Estimated by a model fitted to DFT

{"compound": "orthorhombic ScAlN2 (010) [wurtzite (10-10)] grown on zircon GdVO4 (110)", "method": "ML-r2SCAN+rVV10", "W_sep [J m-2]": 2.03}
{"compound": "orthorhombic GeSe (100) grown on tetragonal BaTiO3 (110)", "method": "ML-r2SCAN+rVV10", "W_sep [J m-2]": 0.48}